Estimated by a model fitted to DFT

{"compound": "α-Al2O3", "system": "Ag_Al–N_O center", "method": "estimated HSE06 hybrid DFT", "remark": "shallow levels aren't counted", "transition level (4+/3+) below Ec [eV]": 7.86}
{"compound": "4H-SiC", "space_group": "P63mc", "system": "Mg on Si's site next to interstitial F", "method": "surrogate HSE06 hybrid DFT", "remark": "shallow levels aren't counted", "acceptor level (0/−) below Ec [eV]": 2.14}
{"compound": "diamond (C)", "system": "Zn_C–Cu_i center", "method": "estimated HSE06 hybrid DFT", "remark": "shallow levels aren't counted", "donor level (+/0) below Ec [eV]": 4.4}